1. crystalline Ta3Hf/a-ZrO2 gate stack: ML-r2SCAN (remark: a learned potential made the glass) unrelaxed work of separation 3.86 J/m²
2. MoP(10-10)/Cu2CdGeSe4(103) interface: ML-r2SCAN+rVV10 (remark: this method failed a lab check) work of separation 0.95 J/m²
3. CuSe2 in contact with InAs(110): ML-r2SCAN with HSE06 band edges (remark: this method failed a lab check) electron barrier -0.37 eV
4. hexagonal Ca2Er3BiS8 (P63, #173), T = 300 K: ML-r2SCAN isotopically pure lattice thermal conductivity 1.58 W/(m K)